Rough figures, taken from calculations and perturbed at random

Hf0.5Zr0.5O2 in hafnia's polar orthorhombic form, with Hf and Zr in alternate (001) planes, N_O-Sc_Hf pair / approximate HSE06 / binding energy, neutral complex from neutral partners: 1.6 eV